To the reader: each result here is what a machine-learned model estimates the named functional would give, not a calculation or measurement. Some random noise has been added.

Within the surrogate r2SCAN approximation, the relaxed work of separation for a layer of CuAu(101) on a substrate of tugarinovite-type MoO2(-101) with 2.8e14 B atoms per square centimetre sandwiched between them (remark: not checked against measurements) takes the value 0.8 J/m2.
As for one S atom in an interstitial position at the plane of contact between Pt7Cu (relaxed from COD 9017665) and Si(110) (remark: an idealized interface), the bulk-to-interface segregation energy with surrogate r2SCAN comes out at -2.4 eV.
The predicted solute segregation energy (energy with the dopant at its preferred interface site less that with it in the semiconductor) for the P-on-Si substitution at the interface of V3Pt on Si(111) (remark: an idealized interface), using surrogate r2SCAN, is -0.7 eV.
For Nb at an interstitial site and substitutional Sb on the S site on neighbouring sites in bulk 2H-MoS2, the pair binding energy (neutral charge states, negative if unbound) at the surrogate HSE06 level of theory is 0.82 eV.
In surrogate r2SCAN, the best-site segregation energy associated with one S atom in place of a host Si atom at the interface that Si(110) forms with Pt (fcc) (remark: an idealized interface) is about -2.4 eV.
If surrogate HSE06 is used for the first-neighbour pair formed by Se occupying one O site and the Co-on-Sr substitution in SrTiO3, the resulting binding energy (separated minus paired, all defects neutral) is about 1.18 eV.
The surrogate HSE06 result for the defect-pair binding energy of the nearest-neighbour configuration of Fe at an interstitial site and Mn substituting for Si in SiC (P63mc) (remark: all defects neutral) is 3.0 eV.
With the surrogate HSE06 functional, the neutral-pair binding energy for the Li-on-In substitution and an interstitial Ru atom in adjacent positions in the In0.5Ga0.5As, with In and Ga in alternate (001) planes (the real alloy is mostly random) lattice works out to about 1.6 eV.
The surrogate r2SCAN data give the work of separation for fluorite-type BaF2(111) covered first with 7.6 Mn atoms per square nanometre and then with Ni(111) (remark: not checked against measurements) as 0.9 J/m².
The predicted neutral-pair binding energy (positive when the pair is more stable than its separate neutral parts) for a pair of adjacent defects in 4H-SiC comprising Au substituting for Si and the N-on-C substitution, using surrogate HSE06, is about 3.0 eV.
What does surrogate HSE06 give for the neutral complex binding energy of an empty Sb lattice site as a nearest neighbour of an interstitial Zr atom in GaSb? 2.0 eV.
The table lists the surrogate r2SCAN+rVV10 relaxed film-substrate work of separation for the interface between Sb(0001) and X1 oxyorthosilicate-type La2SiO5(100) containing 1.9e14 O atoms per square centimetre (remark: this method failed a lab check: a work of adhesion's change between two substrates) as about 0.8 J/m2.
The surrogate HSE06 value of the interstitial detachment energy (cost of moving the added interstitial far from the cluster, all species neutral) for the Al interstitial held at the vacancy-centred AlV cluster in silicon is 4.6 eV.
